Neural-network predictions for real and hypothetical materials:

Hf₅BTeS (I4/m, #87) was studied in ML-r2SCAN meta-GGA, where its Im ε_inter at ħω = 1.5 eV equals 23.6.

Within ML-r2SCAN+U, nickel(II) orthosilicate olivine (at 300 K) is found to have a percent of lattice heat conduction due to interband phonon tunneling of 3.2.

LiMgBeSi₂B₁₁ (Cmc2₁, #36) was studied in ML-r2SCAN + SOC, where its SOC-induced valence-band spin splitting equals 0.03 meV.

Y₆ZnGa₅ (Cmmm, #65) was studied in ML-r2SCAN meta-GGA, where its real part of the dielectric function at 633 nm equals -1.5.